Machine-learning estimates for materials that may not exist (not calculations).

Compound; Theory; Remark; Zero-frequency dielectric constant
glassy Al₀.₅₂B₀.₄₂Si₀.₀₆Ox; ML-r²SCAN; a learned potential made the glass; 5.95
glassy La-Zr-O-N (cation ratio La:Zr = 53:47, N/(N+O) = 0.61); ML-r²SCAN; a learned potential made the glass; 28.5
glassy Si-B-O-N (cation ratio Si:B = 79:21, N/(N+O) = 0.65); ML-r²SCAN; a learned potential made the glass; 6.45
amorphous Zn47Sn27Fe26 oxide; ML-r²SCAN; a learned potential made the glass; 14.5
amorphous Ti47Si34Se19 oxide; ML-r²SCAN; a learned potential made the glass; 10.7
glassy Ge-O-N (N/(N+O) = 0.38); ML-r²SCAN; a learned potential made the glass; 8.9
glassy Ag–Sb–Se (2 at.% Ag, 62 at.% Sb and 36 at.% Se); ML-r²SCAN; a learned potential made the glass; 39.3
amorphous Ta55K30Zr15 oxide; ML-r²SCAN; a learned potential made the glass; 15.3
glassy Si-B-O-N (cation ratio Si:B = 72:28, N/(N+O) = 0.3); ML-r²SCAN; a learned potential made the glass; 4.64
glassy HfZrSiOx (Hf:Zr:Si = 54:43:3); ML-r²SCAN; a learned potential made the glass; 20.7
glassy Si-Zr-O-N (cation ratio Si:Zr = 53:47, N/(N+O) = 0.82); ML-r²SCAN; a learned potential made the glass; 17.8
amorphous In39Sn36Ga25 oxide; ML-r²SCAN; a learned potential made the glass; 14.7
amorphous Ta56Al44 oxide; ML-r²SCAN; a learned potential made the glass; 12.8
glassy Y₀.₄₃Na₀.₃₉P₀.₁₃Ge₀.₀₅Ox; ML-r²SCAN; a learned potential made the glass; 11.9
glassy silicon-nitrogen (73 at.% Si and 27 at.% N, density 2.268 g/cm³); ML-r²SCAN; a learned potential made the glass; 13.6
glassy ScGaOx (Sc:Ga = 55:45); ML-r²SCAN; a learned potential made the glass; 16.1
glassy Zr₀.₆₁Pb₀.₃₉Ox; ML-r²SCAN; a learned potential made the glass; 23.1
amorphous Al19Ge4Ti77; ML-r²SCAN; a learned potential made the glass; 17.1
glassy HfTiSiOx (Hf:Ti:Si = 66:23:11); ML-r²SCAN; a learned potential made the glass; 18.4
glassy Al-Si-Ca-O-N (cation ratio Al:Si:Ca = 54:31:15, N/(N+O) = 0.17); ML-r²SCAN; a learned potential made the glass; 8.4
amorphous Bi50Ti43Zr7 oxide; ML-r²SCAN; a learned potential made the glass; 29.5
glassy Hf₀.₆₂La₀.₃₅Zr₀.₀₃Ox; ML-r²SCAN; a learned potential made the glass; 21.5
amorphous Hf57Si31Al12 oxide; ML-r²SCAN; a learned potential made the glass; 11.7
glassy Ta₀.₆₆Si₀.₂Sr₀.₁₄Ox; ML-r²SCAN; a learned potential made the glass; 13.9